Neural-network predictions for materials that may not exist (not simulated directly)

Within ML-r2SCAN with HSE06 band edges, NiSi on an AlN(000-1) substrate (remark: this method failed a lab check) is found to have an electron barrier of 2.0 eV.

Within ML-r2SCAN, a neutral V_O center in Mg5NbO12 (C2/m) (O-rich) is found to have a defect formation energy of -0.2 eV.